Compound & Symmetry & Case & Theory & Remark & E(+/0) - E$_{VBM}$ [eV] \\
\hline
SrMg$_3$SiN$_4$ & I4$_1$/a & point defect Eu$_{\mathrm{Sr}}$ & ML-r2SCAN with HSE06 band edges & further charges may be stable & 1.37 \\
Cd$_4$Te$_3$Se & R3m & point defect Y$_{\mathrm{Cd}}$ & ML-r2SCAN+rVV10 with HSE06 band edges & further charges may be stable & 1.19 \\
RbNiF$_3$ (rubidium nickel trifluoride) & Pm$\bar{3}$m & point defect Ni$_{\mathrm{i}}$ & ML-r2SCAN with HSE06 band edges & further charges may be stable & 4.15 \\
MgNi$_2$O$_4$ & Cccm & point defect F$_{\mathrm{O}}$ & ML-HSE06 & further charges may be stable & 0.99 \\
AuPO$_4$ (gold(III) phosphate) & C2/c & point defect Sn$_{\mathrm{P}}$ & ML-DD-RSH-CAM & further charges may be stable & 1.73 \\
monoclinic ThVO$_4$Br & #12 & bromine-on-thorium antisite defect & ML-HSE06 & further charges may be stable & 0.69 \\
CaSnAs$_2$ & I$\bar{4}$2d & point defect As$_{\mathrm{Sn}}$ & ML-HSE06 & further charges may be stable & 0.73 \\
Sr4Sn3O10 & I4/mmm & N on O's site & ML-HSE06 & further charges may be stable & 1.33 \\
LiCaP & F-43m & interstitial Li & ML-r2SCAN+rVV10 with HSE06 band edges & further charges may be stable & 2.17 \\
BaSr$_3$O$_4$ & Cmmm & point defect V$_{\mathrm{O}}$ & ML-DD-RSH-CAM & further charges may be stable & 4.88 \\
Ba$_2$CaBi$_2$ & Cmc2$_1$ & point defect O$_{\mathrm{Bi}}$ & ML-r2SCAN+rVV10 with HSE06 band edges & further charges may be stable & 0.97 \\
CaNb2O6 & C2/m & O vacancy & ML-HSE06 & further charges may be stable & 4.10 \\
AgIn2PS2 & I-4m2 & Sn on In's site & ML-r2SCAN+rVV10 with HSE06 band edges & further charges may be stable & 1.14 \\
Ca$_{11}$Ga$_{14}$O$_{32}$ & C2 & point defect V$_{\mathrm{O}}$ & ML-HSE06 & further charges may be stable & 2.50 \\
ZnCN$_2$ (zinc carbodiimide) & I$\bar{4}$2d & point defect P$_{\mathrm{N}}$ & ML-r2SCAN with HSE06 band edges & further charges may be stable & 0.98 \\
BaAlCl$_5$ & P2$_1$/c & point defect Cl$_{\mathrm{i}}$ & ML-r2SCAN with HSE06 band edges & further charges may be stable & 1.78 \\
YVO$_4$ (yttrium vanadate) & Cmcm & point defect Cl$_{\mathrm{O}}$ & ML-HSE06 & further charges may be stable & 3.07 \\
BaV$_2$O$_6$ (barium metavanadate) & Pbcn & point defect Cl$_{\mathrm{O}}$ & ML-HSE06 & further charges may be stable & 2.30 \\
Mg3WN4 & Pmn21 & interstitial N & ML-r2SCAN with HSE06 band edges & further charges may be stable & 1.37 \\
Mg$_3$AsP & P2$_1$/m & point defect Se$_{\mathrm{P}}$ & ML-r2SCAN+rVV10 with HSE06 band edges & further charges may be stable & 1.85 \\
CaMgSi & Pnma & Bi on Si's site & ML-r2SCAN with HSE06 band edges & further charges may be stable & 0.27 \\
PbGeO$_4$ & I4$_1$md & point defect Ge$_{\mathrm{i}}$ & ML-DD-RSH-CAM & further charges may be stable & 2.50 \\
LiBiSeBr2 & Cmcm & Se vacancy & ML-DD-RSH-CAM & further charges may be stable & 1.86 \\
Ta$_2$Nb$_4$O$_{15}$ & C2/m & point defect H$_{\mathrm{i}}$ & ML-HSE06 & further charges may be stable & 3.60 \\
Tb(SH)S & P21/m & V on Tb's site & ML-r2SCAN+rVV10 with HSE06 band edges & further charges may be stable; 4f levels left out & 0.64 \\
GaAl$_2$As$_3$ & Cc & point defect Si$_{\mathrm{Ga}}$ & ML-HSE06 & further charges may be stable & 2.02 \\
In$_2$SiO$_3$ & Cmc2$_1$ & point defect Cr$_{\mathrm{In}}$ & ML-r2SCAN with HSE06 band edges & further charges may be stable & 0.40 \\
Ag$_2$MgSnTeSe$_3$ & Cm & point defect H$_{\mathrm{i}}$ & ML-r2SCAN+rVV10 with HSE06 band edges & further charges may be stable & 0.82 \\
Na$_3$Be$_4$SiAs$_5$ & I$\bar{4}$ & point defect Si$_{\mathrm{i}}$ & ML-r2SCAN with HSE06 band edges & further charges may be stable & 0.76 \\
Si$_3$N$_4$ (trisilicon tetranitride) & P6$_3$/m & point defect C$_{\mathrm{N}}$ & ML-HSE06 & further charges may be stable & 0.97 \\
praseodymium indate perovskite & - & point defect Br$_{\mathrm{O}}$ & ML-HSE06 & further charges may be stable; 4f levels left out & 4.25 \\
ScWN3 & P21/m & W vacancy & ML-r2SCAN with HSE06 band edges & further charges may be stable & 1.79 \\